Output of a DFT surrogate for known or invented materials (not simulated directly).

## amorphous Ti58Ta28Al14 oxide
ML-r²SCAN+rVV10 results
remark: a learned potential made the glass
E-modulus: 113 GPa

## amorphous Mo68Fe17Hf8B7
ML-r2SCAN results
remark: a learned potential made the glass; the modulus is about 15% above a fully relaxed glass's
E-modulus: 155 GPa

## amorphous Hf0.52Al0.36Si0.12OxNy (N/(N+O) = 0.43)
ML-r²SCAN+rVV10 results
remark: a learned potential made the glass
E-modulus: 166 GPa

## amorphous Al2O3-ZrO2 (29.1 mol% ZrO2, balance Al2O3)
ML-r²SCAN+rVV10 results
remark: a learned potential made the glass
E-modulus: 155 GPa

## amorphous Te93Ge7
ML-r²SCAN+rVV10 results
remark: a learned potential made the glass
E-modulus: 19.0 GPa

## amorphous Fe65B24Ta6W5
ML-r2SCAN results
remark: a learned potential made the glass; the modulus is about 15% above a fully relaxed glass's
E-modulus: 189 GPa

## amorphous Ge36P25Te22In17
ML-r²SCAN+rVV10 results
remark: a learned potential made the glass
E-modulus: 46.2 GPa

## amorphous Ta0.96Te0.04OxNy (N/(N+O) = 0.46)
ML-r²SCAN+rVV10 results
remark: a learned potential made the glass
E-modulus: 136 GPa